* iridium(111) [Fm-3m] contact on boron phosphide (110) [F-43m]: ML-r2SCAN+rVV10 with HSE06 band edges (remark: this method failed a lab check) hole barrier 0.81 eV
* RbAl4O3N2F4Br (P2_1/c): ML-r2SCAN Young's modulus 79 GPa
* indium monoselenide (0001) [P-6m2]/InGaN2(110) [Pmc2_1] [wurtzite (10-10)] interface: ML-r2SCAN+rVV10 with HSE06 band edges conduction offset (film less substrate) -0.57 eV
* La4As2BaSe (P2/m): ML-r2SCAN+rVV10 resistivity times mean free path along best axis 26.7 ×10⁻¹⁶ Ω m²
* Sr2SnN2 (Cmce): ML-r2SCAN interband ε2 (0.5 eV) 4.8
* Ba3Hf2O7 (barium hafnium oxide) (I4/mmm): ML-r2SCAN cohesive energy 6.79 eV/atom
* MgPd2Zn intermetallic (R-3m): ML-r2SCAN states at Fermi level with spin-orbit coupling 0.309 per eV per atom
* Hf4AgAuTm2 intermetallic (Amm2): ML-r2SCAN permittivity at 633 nm (ε1) -0.8
* CeMgAg4 intermetallic (F-43m): ML-r2SCAN universal anisotropy index 0.187
* Ba2TaMoF8 (barium tantalum molybdenum fluoride) (C2): ML-r2SCAN magnetisation 0.052 T
* CaV2O4 (P-1), (010) surface: ML-r2SCAN+U tensile surface stress averaged over directions 0.51 N/m
* K4Ti3S14 (potassium titanium sulfide) (C2/c): ML-r2SCAN estimated least direct gap slope with log volume 0.83 eV
* SrLaB3O7 (Cmm2): ML-r2SCAN mean phonon frequency 546 cm-1
* Sr4Zr3O10 (strontium zirconium oxide) (Pbca), neutral Zr-site vacancy, Zr-rich: ML-r2SCAN change of net moment 0.11 μB
* CaNiGa3 (I4mm): ML-r2SCAN lowest plasmon 13.7 eV
* Ba6OS5 (C2/m), at 300 K: ML-r2SCAN+rVV10 median speed (heat carriers) 2.15 km/s
* Y3Mg3W2Se3S7 (P1): ML-r2SCAN shifted to the HSE06 gap estimated onset above band gap 0.241 eV
* Mg14InZn (P4/mmm): ML-r2SCAN interband ε2 (1.5 eV) 21.9
* MgV2O2 (magnesium vanadium oxide) (P2_1/m): ML-r2SCAN states at Fermi level 0.184 per eV per atom
* film of lanthanum rhodate (100) [Pnma] on tantalum diantimonide (20-1) [C2/m]: ML-r2SCAN+rVV10 shortest distance across 1.89 Å
* La9Al6Zn12Ni2Ge12 (Pm): ML-r2SCAN elastic constant (C33) 145 GPa
* HfTiGe2O8 (P63/m): ML-r2SCAN shifted to the HSE06 gap refractive index at long wavelengths 1.95
* film of osmium(0001) [P6_3/mmc] on MnGa(001) [P4/mmm]: ML-r2SCAN+rVV10 shortest distance across 2.60 Å
* Ni2ZnN (nickel zinc nitride) (P6_3/mmc): ML-r2SCAN interband ε2 (1.5 eV) 15.4